These calculated values have been blurred a little, so none is exact

| compound | case | functional | remark | result |
|---|---|---|---|---|
| alpha-Al2O3 | Ga on Al's site next to a vacancy of Al | approximate HSE06 | Ga_Al–v_Al(+3) can rearrange into a lower defect; Ga_Al–v_Al(+2) can rearrange into a lower defect; Ga_Al–v_Al can rearrange into a lower defect | transition level above valence band (+3/+2) 0.09 eV |
| monoclinic HfO2 | first-neighbour pair formed by a vacancy left by a missing Hf atom and an interstitial H atom | approximate HSE06 | the host may rearrange around v_Hf–H_i(0); the host may rearrange around v_Hf(0) | charge-neutral pair binding energy 5.35 eV |